Ta2ZnRuSn2 [I4/mmm, tetragonal] | ML-r2SCAN meta-GGA | stiffness coefficient c66: 99.3 GPa
ScZr2V2LaN6 [C2/m] | ML-r2SCAN meta-GGA | cohesive energy Ec: 6.43 eV/atom
CaLaPt2Ga2 [I-4m2, tetragonal] | ML-r2SCAN meta-GGA | resistivity × MFP along the best axis: 13.2 ×10⁻¹⁶ Ω m²
RbSmO2(10-14)/Ga2AsP(100) [zincblende (110)] interface | ML-r²SCAN+rVV10 | interface dipole potential: -2.49 eV